These calculated values have been blurred a little, so none is exact

1. hafnium dioxide in Pca2$_{1}$, complex formed by Hf-site Y and Hf-site Mg: approximate HSE06 ε(0/−) − E$_{v}$ 0.94 eV
2. α-quartz silicon dioxide, complex formed by the Cu interstitial and Si-site B: approximate HSE06 (remark: the host may rearrange around B_Si–Cu_i(-2); the host may rearrange around Cu_i(-1)) pairing energy (positive = bound) for $\mathrm{B_{Si}}^{-}$ + $\mathrm{Cu_{i}}^{-}$ -> ($\mathrm{B_{Si}}$–$\mathrm{Cu_{i}}$)$^{2-}$ 0.07 eV
3. diamond cubic elemental silicon, complex formed by the Cu interstitial and an In substitutional: approximate HSE06 pairing energy (positive = bound) for $\mathrm{In_{Si}}^{-}$ + $\mathrm{Cu_{i}}^{+}$ -> ($\mathrm{In_{Si}}$–$\mathrm{Cu_{i}}$)$^{0}$ 0.63 eV
4. corundum (aluminium oxide), complex formed by O-site C and Al-site C: approximate HSE06 (remark: a level of C_Al–C_O may be missing) ε(−/3−) − E$_{v}$ 6.11 eV
5. argutite (germanium oxide), complex formed by the H interstitial and Ge-site Si: approximate HSE06 pairing energy (positive = bound) for neutral defects 0.21 eV